Estimates from a network trained on simulations for possibly hypothetical materials

When tetragonal Pt2ZnAl2 in P4/mbm, tetragonal is calculated with ML-HSE06, the predicted band gap is 0.0 eV.

When Hg2AuAlS4 in P63mc is calculated with ML-HSE06, the predicted band gap is 0.9 eV.

We ran ML-HSE06 on trigonal SrSi2O2 in P-3m1, trigonal and found that its predicted band gap is 0.7 eV.

We ran ML-HSE06 on tetragonal CuZnSiPSe2 in I-42d, tetragonal and found that its predicted band gap is 1.7 eV.

When Ba6Cu3Sb8Pd in C2/m is calculated with ML-HSE06, the predicted band gap is 0.0 eV.

When Zn2InTaO6 in Fm-3m is calculated with ML-G0W0 with spin-orbit coupling, the predicted band gap is 4.3 eV.

When tetragonal Nd2DyYSc4O12 in P42mc, tetragonal is calculated with ML-DD-r²SCANH with spin-orbit coupling (remark: 4f levels left out), the predicted band gap is 6.7 eV.

When (NH4)2S5 in P1 is calculated with ML-HSE06, the predicted band gap is 3.0 eV.

When triclinic K4MnTe4(CO3)8·8H2O in P-1, triclinic is calculated with ML-HSE06, the predicted band gap is 3.6 eV.

When triclinic AlGaCuAsSe4 in P1, triclinic is calculated with ML-DD-RSH-CAM with spin-orbit coupling, the predicted band gap is 1.9 eV.

We ran ML-HSE06 on orthorhombic Cu3Rh2Pd3 in Pmmm, orthorhombic and found that its predicted band gap is 0.0 eV.

When KIn(BF4)2 in P21/m is calculated with ML-HSE06, the predicted band gap is 5.6 eV.

We ran ML-HSE06 on trigonal CsTaTeO6 in P312, trigonal and found that its predicted band gap is 3.9 eV.

We ran ML-HSE06 on triclinic Ge12H20Cl2ORhSe in P-1, triclinic and found that its predicted band gap is 1.6 eV.

We ran ML-HSE06 on rhombohedral Li2Mo3Te4 in R-3, rhombohedral and found that its predicted band gap is 1.3 eV.

We ran ML-HSE06 on Sr3Co8Si4 in I4/mmm and found that its predicted band gap is 0.0 eV.